These calculated values have been blurred a little, so none is exact

We ran approximate hybrid DFT (HSE06) on Mg on Hf's site next to Sc on Hf's site in HfO2 (Pca21) (remark: the host may rearrange around Mg_Hf–Sc_Hf(+1); the host may rearrange around Mg_Hf(+1)) and found that its binding energy (positive means attraction) for (Mg_Hf–Sc_Hf)[+] from Mg_Hf[+] + Sc_Hf[0] is 0.8 eV. We ran approximate hybrid DFT (HSE06) on C_O–Si_Al in sapphire (Al2O3) (remark: C_O–Si_Al(+5) has rearranged away from the named sites; C_O–Si_Al(+5) may not be converged; the host may rearrange around C_O–Si_Al(+5); C_O(+4) may not be converged) and found that its binding energy (positive means attraction) for (C_O–Si_Al)[5+] from C_O[4+] + Si_Al[+] is -0.55 eV. We ran approximate hybrid DFT (HSE06) on B_C–Cl_C in 4H-SiC and found that its binding energy (positive means attraction) for (B_C–Cl_C)[2−] from B_C[−] + Cl_C[−] is -0.21 eV. When Cl_O–Sc_Zr in monoclinic ZrO2 (P2_1/c) is calculated with approximate hybrid DFT (HSE06), the binding energy (positive means attraction) for EF = Ev + Eg/2 is 0.53 eV.